Rough figures, taken from calculations and perturbed at random

When Zr_{Hf}-Al_{Hf} in HfO2 (space group Pca21, No. 29) is calculated with approximate HSE06 (remark: the host may rearrange around Al_Hf–Zr_Hf(+2)), the trap level Et − Ev (2+/+) is 0.77 eV.
We ran approximate HSE06 on V_{Si}-Mg_{Si} in 4H-SiC (remark: Mg_Si–v_Si(-1) can rearrange into a lower defect; the host may rearrange around Mg_Si–v_Si(-1); Mg_Si–v_Si(-2) can rearrange into a lower defect; Mg_Si–v_Si can rearrange into a lower defect) and found that its trap level Et − Ev (-/2-) is 1.26 eV.
When Mg_{Zr}-La_{Zr} in monoclinic ZrO2 is calculated with approximate HSE06 (remark: the host may rearrange around La_Zr–Mg_Zr(0); the host may rearrange around La_Zr–Mg_Zr(-1)), the trap depth Ec − Et (0/-) is 3.65 eV.